rhombohedral TaAlS₂ [R3]
functional: ML-DFT-r2SCAN
predicted VBM–CBM gap: 0.00 eV

Os(0001)/Ti-terminated Ti₅Si₃(0001) interface
functional: ML-r²SCAN+rVV10
remark: this method failed a lab check
work of separation: 4.56 J/m²

Cu3SiTe [P1], neutral Te vacancy, Te-rich
functional: ML-r²SCAN+rVV10
formation enthalpy: 2.04 eV

amorphous Mg47S21Al17Y15 oxide
functional: an ML model of a learned potential
dens.: 3.43 g/cm³